Machine-learning estimates, not calculations

Within estimated r2SCAN+rVV10, a cubic PrH₂ (110)/rhombohedral Bi (0001) stack is found to have a work of separation of 0.97 J m-2.
an orthorhombic Cu₃Sn (100)/hexagonal Pd₂Si (11-21) stack was studied in estimated r2SCAN+rVV10, where its work of separation equals 2.67 J m-2.
P63/mmc C(0001) on P63/mmc MoSe2(0001) was studied in estimated r2SCAN+rVV10 (remark: this method failed a lab check: work of separation), where its work of separation equals 0.37 J m-2.
Within estimated r2SCAN+rVV10, an orthorhombic Ru₅Si₃ (100)/tetragonal Hf₅Te₄ (110) stack is found to have a work of separation of 2.51 J m-2.
a hexagonal Ti₂InN (0001)/rhombohedral KLaO₂ (10-14) stack was studied in estimated r2SCAN+rVV10 (remark: this method failed a lab check: work of separation), where its work of separation equals 0.77 J m-2.
Within estimated r2SCAN+rVV10, a tetragonal InGaP₂ (100) [zincblende (110)]/trigonal Nd₂O₃ (0001) stack is found to have a work of separation of 0.72 J m-2.
Within estimated r2SCAN+rVV10, Fm-3m YH2(111) on P-6m2 WN(10-10) is found to have a work of separation of 2.31 J m-2.
a cubic CdS (110)/tetragonal Sm₂O₂Te (103) stack was studied in estimated r2SCAN+rVV10, where its work of separation equals 0.72 J m-2.